Task: estimate the ML-r2SCAN meta-GGA result for amorphous Co39Ta37Si24 oxide (remark: a learned potential made the glass).
Answer: static k value 11.5

Q: What does ML-r2SCAN meta-GGA give for non-crystalline germanium-tellurium-selenium (14 at.% Ge, 23 at.% Te and 63 at.% Se) (remark: a learned potential made the glass)?
A: The static k value is 13.2.

Q: What does ML-r2SCAN meta-GGA give for non-crystalline Sn-Hf-Ba-Ge-O (cation ratio Sn:Hf:Ba:Ge = 59:25:12:4) (remark: a learned potential made the glass)?
A: The static k value is 14.8.

Q: What does ML-r2SCAN meta-GGA give for non-crystalline Ge-Hf-Al-Nb-O (cation ratio Ge:Hf:Al:Nb = 43:27:22:8) (remark: a learned potential made the glass)?
A: The static k value is 10.9.

Q: What does ML-r2SCAN meta-GGA give for non-crystalline Ta-Y-Ge-Ga-O (cation ratio Ta:Y:Ge:Ga = 58:19:17:6) (remark: a learned potential made the glass)?
A: The static k value is 15.7.

Task: estimate the ML-r2SCAN meta-GGA result for non-crystalline La-Zr-O (cation ratio La:Zr = 62:38) (remark: a learned potential made the glass).
Answer: static k value 25.3

Q: What does ML-r2SCAN meta-GGA give for non-crystalline (Hf0.74Ti0.26)O2 (remark: a learned potential made the glass)?
A: The static k value is 21.4.

Task: estimate the ML-r2SCAN meta-GGA result for non-crystalline silicon-arsenic-selenium (28 at.% Si, 8 at.% As and 64 at.% Se) (remark: a learned potential made the glass).
Answer: static k value 6.28

Q: What does ML-r2SCAN meta-GGA give for amorphous Al57Si22La21 oxynitride with 45% N (remark: a learned potential made the glass)?
A: The static k value is 13.1.

Q: What does ML-r2SCAN meta-GGA give for amorphous Zn61B39 oxynitride with 40% N (remark: a learned potential made the glass)?
A: The static k value is 10.1.

Q: What does ML-r2SCAN meta-GGA give for non-crystalline Hf-Sc-O (cation ratio Hf:Sc = 61:39) (remark: a learned potential made the glass)?
A: The static k value is 19.9.

Task: estimate the ML-r2SCAN meta-GGA result for non-crystalline Si32.2B7.1O32.2N28.5 (remark: a learned potential made the glass).
Answer: static k value 5.55

Task: estimate the ML-r2SCAN meta-GGA result for non-crystalline La-W-O (cation ratio La:W = 59:41) (remark: a learned potential made the glass).
Answer: static k value 17.4

Q: What does ML-r2SCAN meta-GGA give for non-crystalline Te-Sc-Hf-Zn-O (cation ratio Te:Sc:Hf:Zn = 44:32:22:2) (remark: a learned potential made the glass)?
A: The static k value is 17.4.

Task: estimate the ML-r2SCAN meta-GGA result for amorphous Ti66La34 oxynitride with 15% N (remark: a learned potential made the glass).
Answer: static k value 28.2

Task: estimate the ML-r2SCAN meta-GGA result for non-crystalline Al23.7Hf20.2O16.3N39.8 (remark: a learned potential made the glass).
Answer: static k value 17.1